1. LaOF (P4/nmm), Tm on La's site: ML-r2SCAN with HSE06 band edges (remark: further charges may be stable; 4f levels left out) trap level E_t − E_v (0/−) 5.74 eV
2. Y₂AlGaMo₂O₁₂ (P2₁/c), Th substituting for Ga: ML-HSE06 (remark: further charges may be stable) trap level E_t − E_v (0/−) 4.07 eV
3. Ga4CuO7 (Pmn21), Ga on Cu's site: ML-HSE06 (remark: further charges may be stable) trap level E_t − E_v (0/−) 3.61 eV
4. Ca₂CdSe₃ (C2/c), missing Ca atom: ML-DD-RSH-CAM (remark: further charges may be stable) trap level E_t − E_v (0/−) 0.55 eV